Predictions of a model fitted to DFT for real and hypothetical materials (not simulated directly):

tetragonal ZnBeSi2As4 [I-4, No. 82], Li(Be) center by ML-r2SCAN with HSE06 band edges (remark: further charges may be stable) => transition level above valence band (0/-1) 0.04 eV
orthorhombic NbAg2NaSe4 [Ama2, No. 40], Se(i) center by ML-HSE (remark: further charges may be stable) => transition level above valence band (0/-1) 1.80 eV